ML estimates for known or invented materials (not first-principles results):

[ML-r2SCAN] orthorhombic Rh2InP in Pmmn: bulk modulus = 159 GPa
[ML-r2SCAN] orthorhombic TiCoGe4 in Cmmm: shear modulus = 68 GPa
[ML-r2SCAN] orthorhombic LaNb6Sn6 in Immm: plasma frequency = 2.3 eV
[ML-r²SCAN+rVV10] PtSi(100)/LiCoO2(0001) stack (remark: this method failed a lab check): work of separation = 1.4 J/m²
[ML-r2SCAN] tetragonal In4AsP3 in I-42m, neutral arsenic vacancy, μ_As at the As-rich limit: formation energy = 3.1 eV
[ML-r2SCAN] amorphous Ge62Si4Se34 (remark: a learned potential made the glass): static dielectric constant = 20
[ML-r²SCAN+U] hexagonal KGdSiO4 in P63mc, T = 300 K: isotopically pure lattice thermal conductivity = 2.3 W/(m K)
[ML-r²SCAN+rVV10] non-crystalline P–Si–O–N (21.6 at.% P, 10.6 at.% Si, 52.9 at.% O and 14.9 at.% N) (remark: a learned potential made the glass): formation energy = -2.1 eV/atom
[ML-r²SCAN with HSE06 band edges] CoAs on top of F-terminated diamond(111) (remark: this method failed a lab check): electron barrier = 1.2 eV
[ML-r²SCAN+rVV10] amorphous Si71Y29 oxynitride with 77% N (remark: a learned potential made the glass): Young's modulus = 168 GPa
[ML-r²SCAN+rVV10] Al3Sc(111) on N-ended Ti3AlN(001) (antiperovskite structure) (remark: this method failed a lab check): work of separation = 2.4 J/m²
[ML-r²SCAN+rVV10] (01-12)-oriented rhombohedral In3S surface in R-3m: surface energy = 0.5 J/m²
[ML-r2SCAN] rhombohedral Cs3K3Hf2Al6S16 in R-3m: hole mass = 1.9 m_e
[ML-r²SCAN+rVV10 with HSE06 band edges] Ni3Si(100) contact on ZnSiN2(120) (remark: this method failed a lab check): electron barrier = 2.5 eV
[ML-r2SCAN] film of crystalline HfCoN2 on a-Al2O3 (remark: a learned potential made the glass; this method failed a lab check): effective work function = 3.7 eV
[ML-r²SCAN on a learned potential's paths] tetragonal Zr2Pd in I4/mmm, vacancy-mediated zirconium self-diffusion, path: the easiest: migration barrier = 0.6 eV
[ML-r²SCAN+rVV10] non-crystalline Hf–La–Ta–O (17.4 at.% Hf, 10.6 at.% La, 6.1 at.% Ta and 65.9 at.% O) (remark: a learned potential made the glass): density = 8.2 g/cm³
[ML-HSE06] monoclinic MnAl2Si in P21/c: predicted band gap = 0.6 eV
[ML-r2SCAN] (221)-oriented orthorhombic HgYB4 surface in Cmmm: work function = 3.9 eV
[ML-r2SCAN] tetragonal Ga4Se3SF4 in P42/m (remark: without LO-TO splitting): highest zone-center phonon frequency = 522 cm⁻¹
[ML-r²SCAN+rVV10 with HSE06 band edges] Sb(0001) on AlF3(10−10) (rhombohedral trifluoride structure): electron barrier = 2.2 eV
[ML-r2SCAN] tetragonal TaNbO6 in P43: static dielectric constant = 56
[ML-r2SCAN] ScTi7Cr6GaMo2 in I-42d: plasma frequency = 2.0 eV
[ML-r2SCAN] Hf3Si2 on Ge(001): interface energy = 0.8 J/m²